Surrogate-model predictions

| formula | method | remark | work of separation [J m⁻²] |
|---|---|---|---|
| orthorhombic MoGe₂ (001)/orthorhombic PtSi (100) | ML-predicted r²SCAN+rVV10 | - | 3.17 |
| orthorhombic MgNb₂O₆ (100)/orthorhombic Ca₂GeO₄ (010) | ML-predicted r²SCAN+rVV10 | - | 1.76 |
| cubic MgAu (100)/orthorhombic Mo₂C (010) | ML-predicted r²SCAN+rVV10 | - | 2.93 |
| Fm-3m PmPo(100) on P63/mmc NiSb(10-11) | ML-predicted r²SCAN+rVV10 | - | 1.74 |
| P-6m2 TaN(10-10) on Pnma Sb2Se3(100) | ML-predicted r²SCAN+rVV10 | this method failed a lab check: work of separation | 0.4 |
| cubic NdS (100)/cubic ZrB₁₂ (100) | ML-predicted r²SCAN+rVV10 | - | 2.06 |
| tetragonal La₂O₂Te (102)/tetragonal Sm₂O₂Te (102) | ML-predicted r²SCAN+rVV10 | - | 1.46 |
| C2221 BaNb2O6(010) on F-43m TiPtSn(110) | ML-predicted r²SCAN+rVV10 | - | 1.51 |